Estimated by a model fitted to DFT

P-3m1 CaI2(0001) on Pm-3m SrTiO3(110) was studied in ML-r2SCAN+rVV10, where its work of separation equals 0.3 J/m^2.
Within ML-r2SCAN+rVV10, R-3m LiPb(11-20) with a P4/mmm MnPt(110) overlayer is found to have a work of separation of 2.1 J/m^2.
Within ML-r2SCAN+rVV10, P4mm PbTiO3(210) with a P63/mmc Zr(10-11) overlayer (remark: this method failed a lab check: work of separation) is found to have a work of separation of 3.3 J/m^2.
P-6m2 WC(10-11) with a Pnma ZrGe(110) overlayer was studied in ML-r2SCAN+rVV10, where its work of separation equals 3.2 J/m^2.
Within ML-r2SCAN+rVV10, P63mc BeO(10-10) with an I4/mmm Ca4As2O(101) overlayer is found to have a work of separation of 1.3 J/m^2.
Pna21 LiB3O5(100) with a Fm-3m Xe(111) overlayer was studied in ML-r2SCAN+rVV10, where its work of separation equals 0.2 J/m^2.
Within ML-r2SCAN+rVV10, Na(110)/YSi(010) (remark: this method has passed no lab check, and failed one on pairs that react) is found to have a work of separation of 0.7 J/m^2.
Within ML-r2SCAN+rVV10, Cmcm YGe3(001) with a Pm-3m LaB6(111) overlayer is found to have a work of separation of 1.4 J/m^2.
Within ML-r2SCAN+rVV10, Pbcn Mo2C(111) with a Pbcn W2C(010) overlayer is found to have a work of separation of 5.2 J/m^2.
Fm-3m Au(111) with a P213 PdGa(111) overlayer was studied in ML-r2SCAN+rVV10, where its work of separation equals 2.4 J/m^2.
Within ML-r2SCAN+rVV10, Cmcm ZrSi(010) with a Fd-3m LaNi2(111) overlayer is found to have a work of separation of 2.4 J/m^2.
I4/mcm Zr2Si(211) on Pm-3m Ti3AlC(100) was studied in ML-r2SCAN+rVV10, where its work of separation equals 3.3 J/m^2.
Within ML-r2SCAN+rVV10, P63mc GaN(0001)B with a P63/mmc MoSe2(0001) overlayer is found to have a work of separation of 0.4 J/m^2.
I4/mcm Cr5B3(001) with a Pm-3m Cu3Au(110) overlayer was studied in ML-r2SCAN+rVV10, where its work of separation equals 4 J/m^2.
I-42m Ag2BaGeS4(100) with a P63/mcm Hf5Si3(0001) overlayer was studied in ML-r2SCAN+rVV10 (remark: this method failed a lab check: work of separation), where its work of separation equals 2.4 J/m^2.
R-3m NaHoS2(10-14) with a P4/nmm NdOBr(001) overlayer was studied in ML-r2SCAN+rVV10, where its work of separation equals 0.4 J/m^2.
Within ML-r2SCAN+rVV10, Hf(0001)/WSi-terminated W5Si3(110) (remark: this method has passed no lab check, and failed one on pairs that react) is found to have a work of separation of 4.4 J/m^2.
Within ML-r2SCAN+rVV10, P63/mmc WS2(0001) with a Pnma TiSi(001) overlayer (remark: this method failed a lab check: work of separation) is found to have a work of separation of 0.6 J/m^2.
Within ML-r2SCAN+rVV10, Fd-3m Lu2Sn2O7(110) with a Fm-3m ZrO2(110) overlayer is found to have a work of separation of 2 J/m^2.
Within ML-r2SCAN+rVV10, C2/m Nb2Se(100) on C2/c GdNbO4(110) (remark: this method failed a lab check: work of separation) is found to have a work of separation of 1.2 J/m^2.
Within ML-r2SCAN+rVV10, C2/m Ni3Sn4(001) with a Pm-3m CoAl(110) overlayer is found to have a work of separation of 2.5 J/m^2.
Within ML-r2SCAN+rVV10, Pm-3m TiRu(110) with a Fd-3m YIr2(111) overlayer is found to have a work of separation of 3.8 J/m^2.
Fm-3m YSe(100) on Pna21 BiInO3(100) was studied in ML-r2SCAN+rVV10 (remark: this method failed a lab check: work of separation), where its work of separation equals 1.8 J/m^2.
Within ML-r2SCAN+rVV10, P3221 SiO2(10-10) with a P63/mmc Nb2AlC(10-10) overlayer (remark: this method failed a lab check: work of separation) is found to have a work of separation of 2 J/m^2.
I4/m CsAgO(110) with a Cmcm ScGe2(010) overlayer was studied in ML-r2SCAN+rVV10 (remark: this method failed a lab check: work of separation), where its work of separation equals 1.2 J/m^2.
Fm-3m YH2(111) on Cmcm FeAl6(001) was studied in ML-r2SCAN+rVV10, where its work of separation equals 1.7 J/m^2.
I4/mcm W5Si3(110) on P-1 Te3SeO8(001) was studied in ML-r2SCAN+rVV10 (remark: this method failed a lab check: work of separation), where its work of separation equals 3.8 J/m^2.
Fd-3m Bi2Ir2O7(111) on C2221 Y3TaO7(110) was studied in ML-r2SCAN+rVV10 (remark: this method failed a lab check: work of separation), where its work of separation equals 2.1 J/m^2.
Within ML-r2SCAN+rVV10, I41/amd YSi2(103) with a P-3m1 Ni2In3(01-11) overlayer is found to have a work of separation of 1.7 J/m^2.
Cmcm YSi(010) with a P63/mmc Co(0001) overlayer was studied in ML-r2SCAN+rVV10, where its work of separation equals 2.4 J/m^2.
Pnma CuSbS2(001) with an Ibam SiSe2(110) overlayer was studied in ML-r2SCAN+rVV10, where its work of separation equals 0.2 J/m^2.
P-4m2 AlInP2(112) [zincblende (110)] on P4mm PbTiO3(100) was studied in ML-r2SCAN+rVV10, where its work of separation equals 1 J/m^2.